Machine-learning estimates, not calculations

sapphire (alumina), B–Fe complex (B_Al–Fe_Al)
functional: surrogate HSE06
remark: shallow levels aren't counted
(-2/-3) CTL above the VBM: 7.61 eV

C (space group Fd-3m), interstitial H next to interstitial Mn
functional: ML-estimated HSE06
pair binding energy (energy released on pairing) for Fermi energy at the valence band edge: 0.28 eV

AlN (space group P63mc), Pt migration by the interstitial mechanism, wurtzite, charge +2
functional: ML-predicted r2SCAN
migration barrier: 1.65 eV

cubic boron monoarsenide, complex formed by an As-on-B antisite and a substitutional Cu impurity at the B site
functional: estimated HSE06
pair binding energy (energy released on pairing) for neutral defects: 2.31 eV

4H-silicon carbide, Bi–vacancy complex (Bi_C–V_C)
functional: ML-HSE06
remark: shallow levels aren't counted
(+2/+1) CTL above the VBM: 1.01 eV

2H-MoS2 (space group P63/mmc), B on Mo's site next to Sr on Mo's site
functional: ML-estimated HSE06
remark: shallow levels aren't counted
(-2/-3) CTL below the CBM: 0.22 eV

ZnTe (space group F-43m), Si on Zn's site next to Si on Zn's site
functional: surrogate HSE06
remark: shallow levels aren't counted
(+4/+2) CTL above the VBM: 0.39 eV

zirconia (ZrO2) (space group No. 137), interstitial Co diffusion, tetragonal, doubly positive
functional: ML-predicted HSE06
migration barrier: 1.83 eV

calcium fluoride (CaF2) (space group No. 225), Ta–vacancy pair moving on the Ca sublattice, fluorite-type, singly positive
functional: surrogate HSE06
migration barrier: 2.99 eV

antiferrodistortive strontium titanate, As–P complex (As_O–P_O)
functional: ML-predicted HSE06
pair binding energy (energy released on pairing) for As_O[+1] + P_O[+1] -> (As_O–P_O)[+2]: 1.24 eV

wurtzite gallium nitride (space group No. 186), H–O complex (H_i–O_i)
functional: ML-estimated HSE06
remark: shallow levels aren't counted
(+1/-1) CTL above the VBM: 2.03 eV

zincblende gallium arsenide, Si–Zr complex (Si_Ga–Zr_Ga)
functional: surrogate HSE06
remark: shallow levels aren't counted
(+2/0) CTL above the VBM: 1.33 eV

zincblende Si0.5Ge0.5 (space group No. 216), C–F complex (C_Ge–F_i), an ordered alloy
functional: ML-HSE06
remark: shallow levels aren't counted
(+1/-1) CTL above the VBM: 0.53 eV

tin dioxide (SnO2) (space group No. 136), interstitial Br diffusion, rutile, singly negative
functional: ML-predicted r2SCAN
migration barrier: 0.3 eV

ferroelectric orthorhombic hafnium oxide, F–Lu complex (F_O–Lu_Hf)
functional: ML-predicted HSE06
remark: shallow levels aren't counted
(+1/0) CTL above the VBM: 0.4 eV

gallium phosphide (GaP) (space group No. 216), O–vacancy pair moving on the P sublattice, zinc-blende, doubly negative
functional: surrogate r2SCAN
migration barrier: 2.8 eV

beta-silicon nitride (space group No. 176), In–Mg complex (In_Si–Mg_Si)
functional: ML-predicted HSE06
pair binding energy (energy released on pairing) for In_Si[-1] + Mg_Si[0] -> (In_Si–Mg_Si)[-1]: 0.48 eV

β-gallium oxide, Mo–Cu complex (Mo_Ga–Cu_i)
functional: surrogate HSE06
pair binding energy (energy released on pairing) for Fermi energy at mid-gap: -0.11 eV

CuAu-I ordered InGaAs2 (space group P-4m2), La on Ga's site next to P on Ga's site, an ordered alloy
functional: ML-HSE06
remark: shallow levels aren't counted
(+1/0) CTL below the CBM: 0.14 eV

tungstenite (tungsten disulfide) (space group No. 194), Sr–Ta complex (Sr_W–Ta_W)
functional: surrogate HSE06
pair binding energy (energy released on pairing) for Fermi energy at the conduction band edge: -1.03 eV

Ge (space group Fd-3m), Ta migration by the interstitial mechanism, diamond-cubic, charge +3
functional: ML-HSE06
migration barrier: 1.47 eV

ordered Hf0.5Zr0.5O2 (space group No. 7), Ag–C complex (Ag_Hf–C_Zr), an ordered alloy
functional: ML-predicted HSE06
pair binding energy (energy released on pairing) for Ag_Hf[-3] + C_Zr[0] -> (Ag_Hf–C_Zr)[-3]: 0.9 eV

hexagonal lanthanum oxide (space group No. 164), Sn–O complex (Sn_La–O_i)
functional: estimated HSE06
remark: shallow levels aren't counted
(-1/-3) CTL above the VBM: 3.83 eV

rhombohedral lanthanum aluminate, B–Lu complex (B_Al–Lu_Al)
functional: estimated HSE06
remark: shallow levels aren't counted
(+2/+1) CTL above the VBM: 0.43 eV